Machine-learning estimates, not calculations

formula	space group	system	functional	remark	result
gallium(III) arsenide	-	substitutional fluorine on the arsenic site paired with substitutional yttrium on the gallium site (F$_{As}$–Y$_{Ga}$)	ML-HSE06	-	pair binding energy for (F$_{As}$-Y$_{Ga}$)$^{+1}$ from F$_{As}^{+1}$ + Y$_{Ga}^{0}$ (> 0 is attractive) 1.04 eV
ordered Hf$_{0.5}$Zr$_{0.5}$O$_2$	No. 7	substitutional magnesium on the hafnium site paired with an interstitial manganese atom (Mg$_{Hf}$–Mn$_{i}$), ordered arrangement of the alloy atoms	ML-estimated HSE06	shallow levels aren't counted	E(+3/+4) - E$_{VBM}$ 0.93 eV
rutile stannic oxide	-	substitutional calcium on the tin site paired with an interstitial chlorine atom (Ca$_{Sn}$–Cl$_{i}$)	ML-predicted HSE06	-	pair binding energy for (Ca$_{Sn}$-Cl$_{i}$)$^{-1}$ from Ca$_{Sn}^{-2}$ + Cl$_{i}^{+1}$ (> 0 is attractive) 1.56 eV
monoclinic HfO2	P21/c	P on Hf's site next to Ti on Hf's site	ML-predicted HSE06	shallow levels aren't counted	E(−2/0) - E$_{VBM}$ 4.24 eV
germania	No. 152	vanadium diffusing interstitially, α-quartz, net charge +5	estimated HSE06	-	migration barrier 1.24 eV
wurtzite BeO	P63mc	Te on O's site next to a vacancy of Be	surrogate HSE06	shallow levels aren't counted	E(0/+1) - E$_{VBM}$ 2.63 eV
gallium antimonide	-	substitutional copper on the gallium site paired with substitutional zinc on the gallium site (Cu$_{Ga}$–Zn$_{Ga}$)	ML-estimated HSE06	-	pair binding energy for neutral pair from neutral constituents (> 0 is attractive) 0.08 eV
α-quartz silicon dioxide	-	substitutional magnesium on the silicon site paired with substitutional selenium on the oxygen site (Mg$_{Si}$–Se$_{O}$)	ML-estimated HSE06	-	pair binding energy for E$_F$ at the CBM (> 0 is attractive) 0.56 eV
wurtzite GaN	P63mc	Si on N's site next to a vacancy of Ga	ML-predicted HSE06	shallow levels aren't counted	E$_{CBM}$ - E(0/+1) 1.54 eV
indium(III) oxide	No. 206	V$_{In}$-mediated Mo$_{In}$ diffusion, bixbyite, net charge 0	ML-HSE06	-	migration barrier 3.21 eV
indium(III) phosphide	-	substitutional silicon on the indium site paired with substitutional titanium on the indium site (Si$_{In}$–Ti$_{In}$)	ML-predicted HSE06	-	pair binding energy for (Si$_{In}$-Ti$_{In}$)$^{+1}$ from Si$_{In}^{+1}$ + Ti$_{In}^{0}$ (> 0 is attractive) -0.02 eV
theta-aluminum oxide	-	substitutional chlorine on the oxygen site paired with an interstitial fluorine atom (Cl$_{O}$–F$_{i}$)	ML-HSE06	-	pair binding energy for (Cl$_{O}$-F$_{i}$)$^{0}$ from Cl$_{O}^{+1}$ + F$_{i}^{-1}$ (> 0 is attractive) 1.21 eV
BN	F-43m	As on B's site next to Nb on B's site	ML-estimated HSE06	shallow levels aren't counted	E(−1/0) - E$_{VBM}$ 5.06 eV
monoclinic zirconium dioxide	-	substitutional scandium on the zirconium site paired with interstitial oxygen (Sc$_{Zr}$–O$_{i}$)	estimated HSE06	shallow levels aren't counted	E(−3/−1) - E$_{VBM}$ 2.68 eV
zinc-blende Si$_{0.5}$Ge$_{0.5}$	-	substitutional platinum on the silicon site paired with substitutional scandium on the germanium site (Pt$_{Si}$–Sc$_{Ge}$), ordered arrangement of the alloy atoms	ML-estimated HSE06	-	pair binding energy for (Pt$_{Si}$-Sc$_{Ge}$)$^{0}$ from Pt$_{Si}^{+1}$ + Sc$_{Ge}^{-1}$ (> 0 is attractive) 0.86 eV
4H-silicon carbide	-	substitutional chlorine on the silicon site paired with substitutional gallium on the carbon site (Cl$_{Si}$–Ga$_{C}$)	ML-estimated HSE06	shallow levels aren't counted	E(−1/0) - E$_{VBM}$ 2.62 eV